Estimated by a model fitted to DFT

Q: What does surrogate r2SCAN give for diffusing Mo interstitials, q = +1 in rutile GeO2?
A: The kinetic barrier to long-range diffusion is 1.47 eV.

Task: estimate the estimated r2SCAN result for the O_Cu–V_Cu complex in Cu (fcc).
Answer: migration energy 0.89 eV

Task: estimate the ML-predicted HSE06 result for the first-neighbour pair formed by C substituting for Hf and Si occupying one Hf site in monoclinic HfO2.
Answer: binding energy of the pair in charge state 0 1.17 eV

Q: What does surrogate HSE06 give for the Ga-on-Te substitution directly beside Al occupying one Zn site in zinc-blende ZnTe?
A: The binding energy (positive if they attract) (Al_Zn(+1) + Ga_Te(0) → Al_Zn–Ga_Te(+1)) is 0.35 eV.

Task: estimate the surrogate HSE06 result for the Be_Sr-Mg_Ti complex in antiferrodistortive SrTiO3.
Answer: pair binding energy (Be_Sr(+1) + Mg_Ti(0) → Be_Sr–Mg_Ti(+1)) 0.62 eV

Task: estimate the ML-predicted HSE06 result for substitutional Ag on the Ge site as a nearest neighbour of substitutional As on the Ge site in diamond-cubic Ge (space group Fd-3m).
Answer: fixed-charge binding energy (q = 0) 0.83 eV

Task: estimate the surrogate r2SCAN result for O migration by the vacancy mechanism in AlN (space group P63mc) (wurtzite, on N's site, paired with a vacancy of N, charge 0).
Answer: migration barrier 4.95 eV

Task: estimate the estimated r2SCAN result for Ti migration by the interstitial mechanism in SiC (space group P63mc) (4H, charge +3).
Answer: energy barrier for diffusion (excluding formation) 2.6 eV

Q: What does ML-estimated HSE06 give for the Sb_Si-Na_i pair in silicon?
A: The energy lowering upon pairing, Sb_Si(+1) + Na_i(+1) + 2 e⁻ → Sb_Si–Na_i(0) is -0.05 eV.

Task: estimate the surrogate HSE06 result for Be at an interstitial site in the first coordination shell of the Al-on-Sc substitution in bixbyite Sc2O3 (remark: shallow levels aren't counted).
Answer: +2/0 ionization level above the VBM 4.67 eV

Task: estimate the estimated r2SCAN result for Ni substituting B and migrating via a B vacancy [0] in zinc-blende BAs.
Answer: energy barrier for diffusion (excluding formation) 3.23 eV

Task: estimate the ML-estimated HSE06 result for Ga on O's site next to N on O's site in monoclinic ZrO2 (space group P21/c).
Answer: pair binding energy (Ga_O(-1) + N_O(-1) → Ga_O–N_O(-2)) 0.32 eV